Approximate values from a learned model for materials that may not exist

At the ML-r2SCAN level, orthorhombic yttrium copper sulfide YCuS2 (#19) shows a largest shear thickness coupling k2 of 0.5 %. At the ML-r2SCAN level, monoclinic ZrGe2O6 (#8) shows a largest shear thickness coupling k2 of 8.2 %. According to ML-r2SCAN, cubic scandium cobalt tin telluride Sc3Co3Sn2Te (#216) has a largest shear thickness coupling k2 of 0.5 %. According to ML-r²SCAN+U and HSE06, tetragonal zinc cobalt iron oxide Zn3CoFe8O16 (#115) has a largest shear thickness coupling k2 of 0.0 %. At the ML-r2SCAN level, monoclinic copper cadmium aluminum sulfide CuCdAlS3 (#8) shows a largest shear thickness coupling k2 of 2.5 %. At the ML-r2SCAN level, CsRaAs (F-43m) shows a largest shear thickness coupling k2 of 1.0 %. According to ML-r²SCAN+U and HSE06, Sr2CoSi2O7 (P-421m) has a largest shear thickness coupling k2 of 0.2 %. At the ML-r2SCAN level, Re2TcB18N3 (R3) shows a largest shear thickness coupling k2 of 0.7 %. At the ML-r²SCAN+rVV10 and r²SCAN level, tetragonal bismuth mercury bromide Bi2HgBr4 (#121) shows a largest shear thickness coupling k2 of 6.7 %. According to ML-r²SCAN+rVV10 and r²SCAN, cubic gallium indium antimonide Ga7InSb8 (#216) has a largest shear thickness coupling k2 of 0.7 %. According to ML-r²SCAN+rVV10 and r²SCAN, BaSrMgSbAs (Cmc21) has a largest shear thickness coupling k2 of 7.2 %. At the ML-r2SCAN level, rhombohedral Cu6Zn3As4Se12 (#146) shows a largest shear thickness coupling k2 of 0.1 %. At the ML-r2SCAN level, orthorhombic yttrium niobium oxide YNbO3 (#29) shows a largest shear thickness coupling k2 of 2.7 %. According to ML-r2SCAN, orthorhombic Pb3B2N4 (#19) has a largest shear thickness coupling k2 of 0.6 %. According to ML-r2SCAN, tetragonal YAl(AsO4)2 (#119) has a largest shear thickness coupling k2 of 2.0 %. At the ML-r2SCAN level, tetragonal BaSrCa6Zr8O24 (#121) shows a largest shear thickness coupling k2 of 0.3 %. At the ML-r²SCAN+U and HSE06 level, tetragonal zinc barium iron oxide Zn3BaFe8O16 (#115) shows a largest shear thickness coupling k2 of 0.0 %. At the ML-r2SCAN level, tetragonal GaAlSeO6 (#102) shows a largest shear thickness coupling k2 of 0.1 %. At the ML-r2SCAN level, monoclinic Cu2Al2SeS3 (#5) shows a largest shear thickness coupling k2 of 0.4 %. At the ML-r2SCAN level, KBe2(BO3)F2 (R32) shows a largest shear thickness coupling k2 of 0.0 %. According to ML-r²SCAN+rVV10 and r²SCAN, triclinic SrAg2GeSeS3 (#1) has a largest shear thickness coupling k2 of 2.7 %. According to ML-r²SCAN and PBEsol+U, tetragonal PdTiCO6 (#102) has a largest shear thickness coupling k2 of 1.0 %. According to ML-r2SCAN, tetragonal LuAsTeO6 (#102) has a largest shear thickness coupling k2 of 4.4 %. According to ML-r2SCAN, Co2Rb2O2SeS (P4mm) has a largest shear thickness coupling k2 of 1.1 %. According to ML-r2SCAN, triclinic SrAlSi5O2N7 (#1) has a largest shear thickness coupling k2 of 17.1 %. According to ML-r2SCAN, CaZnO2 (Pna21) has a largest shear thickness coupling k2 of 49.0 %. At the ML-r2SCAN level, orthorhombic magnesium strontium oxide MgSrO2 (#26) shows a largest shear thickness coupling k2 of 16.1 %. According to ML-r²SCAN+U, rhombohedral cobalt dysprosium oxide CoDy3O6 (#146) has a largest shear thickness coupling k2 of 2.7 %. At the ML-r2SCAN level, La3(SeO6)(NdO3) (P63) shows a largest shear thickness coupling k2 of 1.2 %. At the ML-r²SCAN+rVV10 and r²SCAN level, trigonal Ra2TeSe (#156) shows a largest shear thickness coupling k2 of 0.9 %. At the ML-r2SCAN level, tetragonal titanium platinum aluminum phosphide Ti2Pt2AlP (#122) shows a largest shear thickness coupling k2 of 0.3 %. According to ML-r2SCAN, rhombohedral MgSi(SO4)3 (#161) has a largest shear thickness coupling k2 of 1.2 %.